Estimated by a model fitted to DFT

compound & symmetry & system & method & result \\
\hline
corundum (Al2O3) & - & Be_Al substitutional defect directly beside a single La atom replacing Al & surrogate HSE06 & charge-conserving binding energy for Be_Al(-1) + La_Al(0) → Be_Al–La_Al(-1) 0.38 eV \\
bixbyite In2O3 & - & complex of Te substituting for O and a Co interstitial & ML-HSE06 & energy released by the reaction Te_O(+2) + Co_i(+2) → Te_O–Co_i(+4) -0.98 eV \\
β-Si3N4 & - & substitutional Ga on the Si site and the H interstitial on neighbouring sites & ML-HSE06 & pair binding energy for a Fermi level at the valence band's top 0.44 eV \\
β-Ga2O3 & - & Hf in place of one Ga atom paired with substitutional Mo on the Ga sublattice & surrogate HSE06 & fixed-charge binding energy (q = +2) -0.32 eV \\
sphalerite-type CdTe & - & H at an interstitial site and Sn occupying one Cd site side by side & estimated HSE06 & binding energy (positive if they attract) (between neutral defects) 0.71 eV \\
HfSiO4 & I41/amd & Sb_Si-Ti_Hf complex & ML-HSE06 & equilibrium binding energy at the valence band's top 0.14 eV \\
HfZrO4 & Pc & nearest-neighbour pair of a vacant Zr site and a single W atom replacing Hf, an ordered alloy & ML-HSE06 & binding energy (positive if they attract) (W_Hf(-3) + v_Zr(-4) → W_Hf–v_Zr(-7)) -1.18 eV \\
zinc-blende InP & F-43m & substitutional fluorine on the phosphorus sublattice next to rhenium substituting for indium & estimated HSE06 & stabilization energy of the pair in F_P(0) + Re_In(0) → F_P–Re_In(0) 0.86 eV \\
2H-WSe2 & P63/mmc & Lu_W-O_Se pair & estimated HSE06 & pair binding energy (Lu_W(-1) + O_Se(0) → Lu_W–O_Se(-1)) 0.79 eV \\
InGaZnO4 & P2/m & nearest-neighbour pair of one Ge atom in place of a host Zn atom and Hf occupying one Zn site, an ordered alloy & ML-HSE06 & binding energy of the neutral pair -0.73 eV \\
diamond cubic Si & Fd-3m & Ag on Si's site next to Ga on Si's site & ML-predicted HSE06 & binding energy of the neutral pair 1.33 eV \\
wurtzite AlN & - & nearest-neighbor pair of substitutional Y on the Al sublattice and As in place of one Al atom & ML-HSE06 & binding energy for As_Al(+2) + Y_Al(0) → As_Al–Y_Al(+2) 0.19 eV \\
In0.5Ga0.5As, with In and Ga in alternate (001) planes (the real alloy is mostly random) & - & nearest-neighbor pair of a Co_i interstitial and copper substituting for gallium & surrogate HSE06 & binding energy of the 0 complex 1.19 eV \\
monoclinic HfO2 & - & Na_i interstitial beside an extra, interstitial C atom & surrogate HSE06 & binding energy with the Fermi level at mid-gap 0.05 eV \\
zinc-blende AlAs & - & Mg_Al-C_i complex & ML-HSE06 & binding energy of the pair in charge state -1 0.38 eV \\
zinc-blende GaAs & F-43m & Cu_i interstitial beside Se at an As site & estimated HSE06 & binding energy (positive if they attract) (Se_As(+1) + Cu_i(-1) → Se_As–Cu_i(0)) 0.58 eV \\
quartz-type GeO2 & - & nearest-neighbour configuration of Li at an interstitial site and one Cu atom in an interstitial position & ML-HSE06 & binding energy (positive if they attract) (Cu_i(-1) + Li_i(+1) → Cu_i–Li_i(0)) 1.68 eV \\
α-quartz SiO2 & P3221 & extra O atom between lattice sites paired with a single Sr atom replacing Si at nearest-neighbour distance & surrogate HSE06 & neutral binding energy 2.63 eV \\
m-ZrO2 & - & substitutional Si on the Zr site and substitutional B on the Zr site side by side & ML-estimated HSE06 & binding energy (positive if they attract) (B_Zr(+2) + Si_Zr(+1) → B_Zr–Si_Zr(+3)) 0.76 eV \\
molybdenite (MoS2) & P63/mmc & complex of Cl at a site normally held by S and the Si_Mo substitutional defect at nearest-neighbour separation & ML-estimated HSE06 & binding energy (positive if they attract) (between neutral defects) 1.45 eV \\
wurtzite ZnO & - & Fe_Zn substitution paired with indium replacing a zinc atom & estimated HSE06 & fixed-charge binding energy for Fe_Zn(+1) + In_Zn(+1) → Fe_Zn–In_Zn(+2) -0.4 eV \\
litharge-type SnO & - & C on O's site next to Na on Sn's site & ML-predicted HSE06 & binding energy for C_O(+4) + Na_Sn(-1) + 2 h⁺ → C_O–Na_Sn(+5) 2.3 eV \\
wurtzite GaN & - & Be_i defect in the first coordination shell of the Cl-on-N substitution & ML-HSE06 & binding energy with the Fermi level at mid-gap -1.74 eV \\
4H-SiC & - & chlorine atom occupying a carbon site next to strontium substituting for silicon & surrogate HSE06 & E_B (neutral) 4.99 eV \\